formula & space group & method & remark & predicted offset of the absorption onset above the band gap [eV] \\
\hline
Al₅O₃N₃ & Pmm2 & ML-r2SCAN shifted to the HSE06 gap & - & 0.840 \\
NaSr3NbO6 & R-3c & ML-r2SCAN+U shifted to the HSE06 gap & - & 0.137 \\
MgBr2 & Pnma & ML-r2SCAN shifted to the HSE06 gap+SOC & - & 0.115 \\
C12H10F2NNaS5 & P-1 & ML-r2SCAN+rVV10 shifted to the HSE06 gap & - & 0.036 \\
Cs2Sc2HfSe6 & C2/m & ML-r2SCAN+rVV10 shifted to the HSE06 gap & - & 0.807 \\
C2H6Cd3I6N2O2 & Pnnm & ML-r2SCAN+rVV10 shifted to the HSE06 gap & - & 0.225 \\
LaBaKSiO₅ & Ima2 & ML-r2SCAN shifted to the HSE06 gap & - & 0.432 \\
C₁₀H₅I₂NO₂ & P-1 & ML-r2SCAN+rVV10 shifted to the HSE06 gap & - & 0.088 \\
Sn3B4S9 & P21/c & ML-r2SCAN shifted to the HSE06 gap & - & 0.206 \\
Mg₄Te₃S & Pm-3m & ML-r2SCAN shifted to the HSE06 gap & - & 1.353 \\
Ag₂Ra₂SbTe₆As & P2₁/m & ML-r2SCAN+rVV10 shifted to the HSE06 gap & - & 0.317 \\
RhCo₁₀MnSm₆O₂₇ & Pnma & ML-r2SCAN+U shifted to the HSE06 gap & 4f levels left out & 0.121 \\
C17H14N4OSe & P-1 & ML-r2SCAN+rVV10 shifted to the HSE06 gap & - & 0.053 \\
AgRhS2 & R3m & ML-r2SCAN shifted to the HSE06 gap & - & 0.351 \\
BiAg₄Al₂ScTe₈ & I-4 & ML-r2SCAN+rVV10 shifted to the HSE06 gap & - & 0.250 \\
HfCa₂Cs₂S₄O₁₃ & P2₁ & ML-r2SCAN shifted to the HSE06 gap & - & 0.058 \\
NH₄PbBr₃ & R3 & ML-r2SCAN shifted to the HSE06 gap & - & 0.080 \\
TiSnP₂O₈ & P2₁/m & ML-r2SCAN+rVV10 shifted to the HSE06 gap & - & 0.082 \\
AlYCs₂Cl₆ & R3 & ML-r2SCAN+rVV10 shifted to the HSE06 gap & - & 0.093 \\
Tl₄KI₅ & Immm & ML-r2SCAN+rVV10 shifted to the HSE06 gap & - & 0.058 \\
MnBiTeO₆ & P2₁/c & ML-r2SCAN+U shifted to the HSE06 gap & - & 0.125 \\
Li2HgCl4 & Pnma & ML-r2SCAN+rVV10 shifted to the HSE06 gap & - & 0.131 \\
SnMnS₂O₈ & C2/m & ML-r2SCAN+U shifted to the HSE06 gap & - & 0.559 \\
C₆H₈FN₃O₂ & P-1 & ML-r2SCAN+rVV10 shifted to the HSE06 gap & - & 0.068 \\
Ga₅AgSe₈ & C2 & ML-r2SCAN shifted to the HSE06 gap & - & 0.326 \\
C3H4N4O & P21/c & ML-r2SCAN shifted to the HSE06 gap & - & 0.080 \\
Li7AsN4 & P42/nmc & ML-r2SCAN shifted to the HSE06 gap & - & 0.373 \\
NaKSb₄ & P2₁/c & ML-r2SCAN+rVV10 shifted to the HSE06 gap & - & 0.238 \\
Mo₄Tl₂AlScO₁₆ & P2/m & ML-r2SCAN+U shifted to the HSE06 gap & - & 0.134 \\
K2BaCeF8 & I-4m2 & ML-r2SCAN shifted to the HSE06 gap & - & 0.089 \\
RbNdS₂O₈ & Pc & ML-r2SCAN shifted to the HSE06 gap+SOC & 4f levels left out & 0.084 \\
Au2SnS3 & Cmc21 & ML-r2SCAN+rVV10 shifted to the HSE06 gap & - & 0.412 \\